A fitted model's guesses

ML-DFT (r2SCAN) gives cubic SrCaInGa (space group F-43m) a formation energy from the elements of -0.47 eV per atom.
ML-r2SCAN+rVV10 predicts that Fm-3m Co2FeAl(111) on Pm-3m LiTl(110) (remark: this method failed a lab check) has an ideal work of separation (W_sep) of 2.39 J m⁻².
ML-r2SCAN+rVV10 with HSE06 band edges predicts that monolayer BiOCl on VN(100) (remark: this method failed a lab check) has an electron barrier height of -0.39 eV.
ML-DFT (r2SCAN) predicts that CaLaCuInO5 (space group Cm) has a conduction-band effective mass of 1.17 m_0.
ML-HSE06 with spin–orbit coupling gives MgS0.5Se0.5/Cd0.8125Mg0.1875Se on InSb(110) (remark: this method failed a lab check) a conduction band offset of the second layer with respect to the first layer of -0.80 eV.
ML-DFT (r2SCAN) predicts that tetragonal BaBeSi (space group P4/nmm) has a shear modulus of 21.4 GPa.
ML-r2SCAN+rVV10 gives monolayer PtS2 on a Ni(111) electrode an unrelaxed interfacial cleavage energy of 1.77 J m⁻².
ML-r2SCAN+rVV10 predicts that a film of Sr3GeO(010) on BaMg2P2(0001) (remark: this method failed a lab check) has an ideal work of separation (W_sep) of 1.18 J m⁻².
ML-r2SCAN+rVV10 with HSE06 band edges predicts that the SrSb2O6(10-12)/tetragonal HfO2(001) interface has a valence band offset of the film with respect to the substrate of -0.40 eV.
ML-r2SCAN+rVV10 gives the (0 1 0) surface of orthorhombic Th13Al8OsSe4 (space group Aem2) a surface energy σ of 1.20 J m⁻².
ML-r2SCAN+rVV10 with HSE06 band edges gives P63/mmc MnAs(10-10) on Fm-3m CaF2(110) (remark: this method failed a lab check) an electron barrier height of 4.46 eV.
ML-r2SCAN+rVV10 gives NiAl(110) on Al-ended Ti2AlC(0001) (211 MAX structure) (remark: this method failed a lab check) a separation work of 2.91 J m⁻².
ML-r2SCAN+rVV10 with HSE06 band edges gives Sm on Cu's site in Cu2SiTe3 (space group Cc) (remark: further charges may be stable; 4f levels left out) a (+/0) charge transition level above the VBM of 0.42 eV.
ML-HSE06 on a learned potential's paths gives As_i diffusion in monoclinic ordered AlSb0.25As0.75 (space group C2) (path: the easiest) a diffusion barrier of 0.83 eV.
ML-DFT (r2SCAN) gives the (10-10) surface of beta-LaNi5H7 a work function φ of 3.81 eV.
ML-r2SCAN with HSE06 band edges gives a gold atom occupying an oxygen lattice site in tetragonal Pd2OCl2 (space group I4_1/amd) (remark: further charges may be stable) a (+/0) charge transition level above the VBM of 0.67 eV.